Approximate values from a learned model for possibly hypothetical materials (not first-principles results).

ML-r²SCAN predicts that Cu5Mo4O12 [C2/m] has a cohesive energy of 5.13 eV atom⁻¹.

ML-r2SCAN with HSE06 band edges predicts that interstitial Sb in Y3Mn3Sb4 [I-43d] (in the growth that favours it most) (remark: further charges may be stable) has a formation energy E_f of the defect with charge +2 for a Fermi level at the top of the valence band of 1.95 eV.